Estimates, from a fitted model

For the model, TiBiO3 gets an ML-estimated formation energy of -2.34 eV per atom.